Surrogate-model predictions for known or invented materials

With ML-HSE06 with spin–orbit coupling, we obtain for Si0.0625Ge0.9375/Al0.5625Ga0.4375As on GaP0.875Sb0.125(001) (remark: this method failed a lab check) a valence-band edge of Si₀.₀₆₂₅Ge₀.₉₃₇₅ above that of Al₀.₅₆₂₅Ga₀.₄₃₇₅As of 0.93 eV.
With ML-HSE06 with spin–orbit coupling, we obtain for Zn0.75Mg0.25Se/ZnS on GaAs(001) (remark: this method failed a lab check) a valence-band edge of Zn₀.₇₅Mg₀.₂₅Se above that of ZnS of 0.27 eV.
With ML-HSE06 with spin–orbit coupling, we obtain for the In₀.₁₂₅Al₀.₁₂₅Ga₀.₇₅As₀.₁₂₅P₀.₈₇₅/GaP heterojunction (substrate: GaAs(110)) (remark: this method failed a lab check) a valence-band edge of In₀.₁₂₅Al₀.₁₂₅Ga₀.₇₅As₀.₁₂₅P₀.₈₇₅ above that of GaP of -0.05 eV.
Calculations on the InGaAs (In content 43.75%)/InAlAs (In content 68.75%) heterojunction (substrate: AlAs₀.₂₅Sb₀.₇₅(001)) with ML-HSE06 with spin–orbit coupling (remark: this method failed a lab check) yield a valence-band edge of In₀.₄₃₇₅Ga₀.₅₆₂₅As above that of In₀.₆₈₇₅Al₀.₃₁₂₅As of 0.25 eV.
With ML-HSE06 with spin–orbit coupling, we obtain for the In₀.₈₁₂₅Ga₀.₁₈₇₅As₀.₅₆₂₅P₀.₄₃₇₅/In₀.₃₁₂₅Al₀.₆₈₇₅As₀.₃₇₅Sb₀.₆₂₅ heterojunction (substrate: GaAs(110)) (remark: this method failed a lab check) a valence-band edge of In₀.₈₁₂₅Ga₀.₁₈₇₅As₀.₅₆₂₅P₀.₄₃₇₅ above that of In₀.₃₁₂₅Al₀.₆₈₇₅As₀.₃₇₅Sb₀.₆₂₅ of -0.60 eV.
Calculations on the InAlN (In content 18.75%)/In₀.₀₆₂₅Al₀.₃₇₅Ga₀.₅₆₂₅N heterojunction (substrate: ZnO(0001)) with ML-HSE06 with spin–orbit coupling (remark: this method failed a lab check) yield a valence-band edge of In₀.₁₈₇₅Al₀.₈₁₂₅N above that of In₀.₀₆₂₅Al₀.₃₇₅Ga₀.₅₆₂₅N of -0.17 eV.
Calculations on the In₀.₉₃₇₅Al₀.₀₆₂₅As₀.₃₇₅P₀.₆₂₅/InGaSb (In content 18.75%) heterojunction (substrate: InP(001)) with ML-HSE06 with spin–orbit coupling (remark: this method failed a lab check) yield a valence-band edge of In₀.₉₃₇₅Al₀.₀₆₂₅As₀.₃₇₅P₀.₆₂₅ above that of In₀.₁₈₇₅Ga₀.₈₁₂₅Sb of -1.16 eV.
Calculations on the Al₀.₁₂₅Ga₀.₈₇₅As₀.₇₅Sb₀.₂₅/Al₀.₁₂₅Ga₀.₈₇₅As₀.₅₆₂₅Sb₀.₄₃₇₅ heterojunction (substrate: Ge(110)) with ML-HSE06 with spin–orbit coupling (remark: this method failed a lab check) yield a valence-band edge of Al₀.₁₂₅Ga₀.₈₇₅As₀.₇₅Sb₀.₂₅ above that of Al₀.₁₂₅Ga₀.₈₇₅As₀.₅₆₂₅Sb₀.₄₃₇₅ of -0.21 eV.
Calculations on the AlAsP (P content 18.75%)/SiGe (Ge content 50%) heterojunction (substrate: GaP₀.₈₁₂₅Sb₀.₁₈₇₅(110)) with ML-HSE06 with spin–orbit coupling (remark: this method failed a lab check) yield a valence-band edge of AlAs₀.₈₁₂₅P₀.₁₈₇₅ above that of Si₀.₅Ge₀.₅ of -0.84 eV.
Calculations on the In₀.₅Al₀.₃₁₂₅Ga₀.₁₈₇₅P/ZnSeTe (Te content 12.5%) heterojunction (substrate: Ge₀.₉Sn₀.₁(001)) with ML-HSE06 with spin–orbit coupling (remark: this method failed a lab check) yield a valence-band edge of In₀.₅Al₀.₃₁₂₅Ga₀.₁₈₇₅P above that of ZnSe₀.₈₇₅Te₀.₁₂₅ of 0.08 eV.
With ML-HSE06 with spin–orbit coupling, we obtain for the In₀.₁₂₅Al₀.₃₁₂₅Ga₀.₅₆₂₅Sb/InP heterojunction (substrate: Al₀.₆₈₇₅Ga₀.₃₁₂₅P(001)) (remark: this method failed a lab check) a valence-band edge of In₀.₁₂₅Al₀.₃₁₂₅Ga₀.₅₆₂₅Sb above that of InP of 1.39 eV.
With ML-HSE06 with spin–orbit coupling, we obtain for the In₀.₁₂₅Al₀.₁₂₅Ga₀.₇₅As/AlGaAs (Al content 18.75%) heterojunction (substrate: AlAs₀.₃₇₅P₀.₆₂₅(001)) (remark: this method failed a lab check) a valence-band edge of In₀.₁₂₅Al₀.₁₂₅Ga₀.₇₅As above that of Al₀.₁₈₇₅Ga₀.₈₁₂₅As of 0.11 eV.
Calculations on the CdMgS (Cd content 31.25%)/AlGaAs (Al content 75%) heterojunction (substrate: GaAs(001)) with ML-HSE06 with spin–orbit coupling (remark: this method failed a lab check) yield a valence-band edge of Cd₀.₃₁₂₅Mg₀.₆₈₇₅S above that of Al₀.₇₅Ga₀.₂₅As of -1.84 eV.
Calculations on the SiGe (Ge content 28.125%)/SiGe (Ge content 68.75%) heterojunction (substrate: Ge(110)) with ML-HSE06 with spin–orbit coupling (remark: this method failed a lab check) yield a valence-band edge of Si₀.₇₁₈₇₅Ge₀.₂₈₁₂₅ above that of Si₀.₃₁₂₅Ge₀.₆₈₇₅ of -0.22 eV.
Calculations on the GaAsP (P content 68.75%)/AlAs heterojunction (substrate: InP(001)) with ML-HSE06 with spin–orbit coupling (remark: this method failed a lab check) yield a valence-band edge of GaAs₀.₃₁₂₅P₀.₆₈₇₅ above that of AlAs of 0.45 eV.
Calculations on the In₀.₅Al₀.₁₂₅Ga₀.₃₇₅As/In₀.₆₈₇₅Ga₀.₃₁₂₅As₀.₉₃₇₅Sb₀.₀₆₂₅ heterojunction (substrate: In₀.₈₁₂₅Al₀.₁₈₇₅P(001)) with ML-HSE06 with spin–orbit coupling (remark: this method failed a lab check) yield a valence-band edge of In₀.₅Al₀.₁₂₅Ga₀.₃₇₅As above that of In₀.₆₈₇₅Ga₀.₃₁₂₅As₀.₉₃₇₅Sb₀.₀₆₂₅ of -0.25 eV.